Predictions of a model fitted to DFT for possibly hypothetical materials (not calculations)

ML-r2SCAN+D3 gives amorphous Ge30Si17Se27Te26 (remark: a learned potential made the glass) a predicted band gap excluding tail states of 1.34 eV.